Formula; Space group; Case; Theory; Remark; Result
Gd2UO6; I-4; -; ML-r2SCAN; -; predicted band gap 2.0 eV
Rh3SbTe; Cmcm; -; ML-r2SCAN+rVV10; -; predicted band gap 0.0 eV
Cs3KN6Re2; P2_1; -; ML-r2SCAN; -; static dielectric constant 9
Fe82P14Ta4 amorphous alloy; -; -; ML-r2SCAN; a learned potential made the glass; ρ 7.8 g cm⁻³
zinc oxysulfate (Zn3O(SO4)2); P2_1/m; C_{O}; ML-HSE06; further charges may be stable; (-/0) thermodynamic transition level above the valence band edge 3.8 eV
Co2CrF10; P1; -; ML-HSE06; -; high-frequency dielectric constant 2.9
AlSiO3; P-31m; Cl on O's site; ML-r2SCAN with HSE06 band edges; further charges may be stable; (-/0) thermodynamic transition level above the valence band edge 5.0 eV
a-ZrO2–crystalline Nb3ReN4 interface; -; -; ML-r2SCAN; "a learned potential made the glass; this method failed a lab check"; gate electrode EWF 3.8 eV
C8H8RbF3N4O3S; P-1; -; ML-r2SCAN+rVV10; -; conduction-band effective mass 9 mₑ
IrMo8Si2Ta4; Im-3m; -; ML-r2SCAN; -; formation energy -0.3 eV/atom
ILaO4Rh2; P4/mmm; (1 0 2) facet, from the bulk band edges; ML-r2SCAN; -; ionization potential 4.8 eV
magnesium niobate (MgNb2O6); C2/m; V_{Nb}[0], Nb-rich; ML-r2SCAN; -; formation energy E_f 14.1 eV
H20Li17O2; P-1; -; ML-HSE06; -; predicted band gap 1.9 eV
ClCs2H2O6P2Sc; P-3; C_{P}; ML-r2SCAN with HSE06 band edges; further charges may be stable; (-/0) thermodynamic transition level above the valence band edge 2.5 eV
PdCo3N; Pm-3m; -; ML-r2SCAN; -; shear modulus G 96 GPa
NaMnHf2F11; C2/m; -; ML-HSE06; -; predicted band gap 6.2 eV
Ba2CuO6U; I4/mmm; Ba_{Cu}; ML-r2SCAN with HSE06 band edges; further charges may be stable; (0/+) thermodynamic transition level above the valence band edge 1.8 eV
a-In0.52K0.48O1.02; -; -; ML-r2SCAN+rVV10; a learned potential made the glass; E-modulus 51 GPa
a-SiO2–Hf3Ru interface; -; -; ML-r2SCAN; "a learned potential made the glass; this method failed a lab check"; gate electrode EWF 3.7 eV
silicon disulfide (SiS2); I-43d; S_{Si}; ML-HSE06; further charges may be stable; (-/0) thermodynamic transition level above the valence band edge 2.4 eV
Ti5NbCu4Sn2Mo; I4/mmm; -; ML-r2SCAN; -; formation energy -0.2 eV/atom
film of rhombohedral Ni3C(01-12) on rhombohedral KNdS2(10-14); -; -; ML-r2SCAN+rVV10 with HSE06 band edges; "this method failed a lab check; 4f levels left out"; electron Schottky barrier 0.8 eV
Mo16O48ScY15; Cm; V_{Sc}[0], Sc-rich; ML-r2SCAN+U; -; formation energy E_f 7.3 eV
C22H14N4O4; Cm; -; ML-r2SCAN+rVV10; -; formation energy -0.1 eV/atom